Estimates for ideal, clean interfaces

crystal & functional & remark & work of separation W_sep [J/m^2] \\
\hline
Fm-3m La(111) on F-43m ZnSe(110) & estimated r2SCAN+rVV10 & this method failed a lab check: work of separation & 1.76 \\
hexagonal WC(10-10)/tetragonal Mn3Ga(001) & estimated r2SCAN+rVV10 & - & 4.4 \\